Rough figures, taken from calculations and perturbed at random.

[approximate r2SCAN+rVV10 with HSE06 band edges] The p-SBH for Fm-3m Pt(111) on P3121 GeO2(10-11) (remark: this method failed a lab check: a barrier's change between two metals on one substrate) is about 3.82 eV.
Our approximate r2SCAN+rVV10 with HSE06 band edges estimate of the p-SBH for 1L BiOBr in contact with Cu(111) (remark: this method failed a lab check: a barrier's change between two contacts, against spectra) is about 3.31 eV.
Approximate r2SCAN with hybrid band edges predicts the valence-band offset (GaN minus Mg0.7Ba0.3O1) for a-Mg0.7Ba0.3O on a GaN substrate (remark: a learned potential made the glass) to be about 0.07 eV.
With the approximate r2SCAN with HSE06 band edges functional, the p-SBH for crystalline Ni/a-HfO2, with 7 interfacial O atoms per nm² (remark: a learned potential made the glass; doubtful) works out to about 2.29 eV.
Result for Ni(100) [Fm-3m]/Sr3SiO(010) [Pnma] (remark: this method failed a lab check: a barrier's change between two metals on one substrate), approximate r2SCAN+rVV10 with HSE06 band edges level, p-SBH: about -0.7 eV.
If you need the p-SBH for I-4 Zr3Te(100) on F-43m TiCoSb(100) (remark: this method failed a lab check: a barrier's change between two metals on one substrate), approximate r2SCAN+rVV10 with HSE06 band edges gives 0.93 eV.
The value we adopt for the approximate r2SCAN with HSE06 band edges p-SBH of crystalline Zr/a-ZrO2, with 2 interfacial O atoms per nm² (remark: a learned potential made the glass; doubtful) is about 3.88 eV.
